Machine-learning estimates, not calculations

With estimated r2SCAN+rVV10, we obtain for a MgAu(111)/HfRu(111) junction a work of separation of 4.09 J/m². Calculations on a TiSi2(111) [Fddd]/HfH2(101) junction with estimated r2SCAN+rVV10 yield a work of separation of 2.26 J/m². Calculations on a Mn5Ge3(10-10)/BeS(110) junction with estimated r2SCAN+rVV10 (remark: this method failed a lab check: work of separation) yield a work of separation of 0.8 J/m². With estimated r2SCAN+rVV10, we obtain for Fm-3m Au(110) on P63/mmc Mo2GaC(0001) a work of separation of 3.57 J/m². With estimated r2SCAN+rVV10, we obtain for a Mo(110)/Ti5Al2C3(0001) junction a work of separation of 4.91 J/m². With estimated r2SCAN+rVV10, we obtain for Fm-3m Ca(111) on C2/m CuAl(10-1) a work of separation of 2.08 J/m². With estimated r2SCAN+rVV10, we obtain for a W5Si3(100)/Mo3Al2C(100) junction a work of separation of 3.51 J/m². Calculations on R-3m Ge4As2Te7(0001) on R-3m BaTiF6(10-10) with estimated r2SCAN+rVV10 yield a work of separation of 0.17 J/m².